Surrogate-model predictions

According to ML-HSE06, N on O's site next to P on O's site in θ-Al2O3 (remark: shallow levels aren't counted) has a thermodynamic charge transition level (+4/+3) from the valence band of 0.6 eV.
According to ML-estimated HSE06, the first-neighbour pair formed by Si substituting for O and substitutional P on the Si site in alpha-quartz SiO2 (space group P3221) (remark: shallow levels aren't counted) has a thermodynamic +1/0 level above the valence band of 3.74 eV.
According to ML-predicted HSE06, the Nb-on-Hf substitution as a nearest neighbour of In substituting for Hf in HfO2 (space group Pca21) (remark: shallow levels aren't counted) has a ε(-3/-4) − E_V of 5.85 eV.
At the ML-HSE06 level, Mg on Si's site next to interstitial Mn in 4H-SiC (remark: shallow levels aren't counted) shows a thermodynamic 0/-1 level above the valence band of 1.97 eV.